formula  symmetry  system  theory  remark  result
amorphous Hf0.83Ba0.17O1.83  -  -  ML-r2SCAN+rVV10  a learned potential made the glass  ΔEf -3.69 eV atom⁻¹
BaSr2MnPHF4  R3m, No. 160  (01-18) face  ML-r2SCAN  -  specific surface energy 0.57 J/m2
Ir2Ni6P3  Pmmn, No. 59  -  ML-r2SCAN  -  plasma frequency 2.64 eV
NiCu3Ag3  R-3  -  ML-r2SCAN  -  formation energy 0.13 eV atom⁻¹
Sr3Li6Mn2Zn6Si3Se20  I222, No. 23  (001) face, from the bulk band edges  ML-HSE06  -  ionization potential 6.25 eV
amorphous SiO2/HfO2 interface with 3.6×10¹⁴ cations per cm² (50% Ga, 50% Lu) added as an oxide layer  -  -  ML-r2SCAN  a learned potential made the glass; this method failed a lab check; the HfO2 is largely crystalline  threshold-voltage change (ΔVTH) -0.078 V
Fddd TiSi2(001) on P2/c YTaO4(010)  -  -  ML-r2SCAN+rVV10 with HSE06 band edges  this method failed a lab check  n-SBH 0.75 eV
Li24Mn3CaCl32  I4/mmm, No. 139  -  ML-r2SCAN+U  -  B0 31.9 GPa
ZnS(001)–IrO2 interface  -  -  ML-r2SCAN  -  interfacial energy σ 0.09 J/m2
EuMgZnN2  P3m1, No. 156  -  ML-r2SCAN  -  shear modulus μ 73 GPa
ZrTi2Nb  P6/mmm  (10-10) surface  ML-r2SCAN  -  nitrogen adsorption energy calculated with the r²SCAN functional -3.51 eV
Nb3Al2Sb  P4132, No. 213  -  ML-r2SCAN, quasi-harmonic to first order  -  r2SCAN-calculated average linear thermal expansivity at T = 300 K 7.9 ppm/°C
Na2Li2IrO4  C2/m, No. 12  -  ML-HSE06  -  predicted band gap Eg 1.44 eV
a-ZrO2 with a Tc metal gate, with 4.5 O/nm² at the interface  -  -  ML-r2SCAN  a learned potential made the glass; this method failed a lab check  eWF 4.53 eV
hexagonal Co(0001) contact on NaH(100)  -  -  ML-r2SCAN+rVV10 with HSE06 band edges  this method failed a lab check  n-SBH 1.41 eV
amorphous Al0.6Zr0.4O1.7 on Ge  -  -  ML-r2SCAN with hybrid band edges  a learned potential made the glass; this method failed a lab check  conduction band offset (CBO, the insulator minus the semiconductor) 2.62 eV
SSn(BO3)2  P2221  (120) surface, from the bulk band edges  ML-HSE06  -  ionization potential 7.26 eV
Ce(SO4)(OH)  P21/c, No. 14  -  ML-r2SCAN+U  -  formation energy -2.39 eV atom⁻¹
amorphous Si0.67Sc0.24La0.09O1.835  -  -  ML-r2SCAN  a learned potential made the glass  formation energy E_f -3.16 eV atom⁻¹
amorphous Al69Sr22Si9 oxide  -  -  ML-r2SCAN  a learned potential made the glass  predicted bandgap with tail states 4.07 eV
single-layer PtS2/TaC(100)  -  -  ML-r2SCAN+rVV10  -  energy per unit area to separate the interface into unrelaxed slabs 1.27 J/m2
ScZr2Ni  Cmcm  (010) surface  ML-PBEsol  -  WF 3.42 eV
NiNbPO6  C2/m, No. 12  (100) face  ML-r2SCAN  -  ionization potential 7.78 eV
amorphous Ta70Ba30 oxide  -  -  ML-r2SCAN with HSE06's shift  a learned potential made the glass; this method failed a lab check  predicted Tauc band gap 4.95 eV
BaLaTi2O5  R3m  -  ML-r2SCAN+U  -  formation energy -3.24 eV atom⁻¹
TiPt6Ga  I4/mmm, No. 139  -  ML-r2SCAN  -  formation energy -0.68 eV atom⁻¹
LaMg5Cu2  Immm, No. 71  -  ML-r2SCAN  -  plasma frequency 5.05 eV
amorphous ZrHfAlOxNy (Zr:Hf:Al = 48:34:18, O:N = 86:14)  -  -  ML-r2SCAN with HSE06's shift  a learned potential made the glass; this method failed a lab check  predicted Tauc band gap 4.02 eV
amorphous SiCaOxNy (Si:Ca = 97:3, O:N = 68:32)  -  -  ML-r2SCAN+rVV10  a learned potential made the glass  ΔEf -2.26 eV atom⁻¹
CaIn2Si4S12  P4/mcc, No. 124  (110) face  ML-r2SCAN+rVV10  -  ionization potential 5.77 eV
Pd3Pt9Se12S4  Cm, No. 8  (11-1) face  ML-r2SCAN  -  specific surface energy 0.73 J/m2
CaCu9Si2  I41/amd, No. 141  -  ML-r2SCAN  -  shear modulus μ 48.6 GPa